{"compound": "monoclinic GaCrTe3", "space_group": "C2/c, No. 15", "method": "ML-r²SCAN+U", "F_vib(100 K) [meV per atom]": 18}
{"compound": "cubic Pd3Ti2Mn18", "space_group": "Fd-3m, No. 227", "method": "ML-DFT (r2SCAN)", "interband imaginary permittivity ε″ at 0.75 eV": 50}
{"compound": "tetragonal Ni2MnCu", "space_group": "I-42m, No. 121", "method": "ML-DFT (r2SCAN)", "F_vib(50 K) [meV per atom]": 36}
{"compound": "CaCdZn2Se4", "space_group": "I-42m", "method": "ML-r²SCAN and r²SCAN+rVV10", "ionic dielectric constant": 3.6}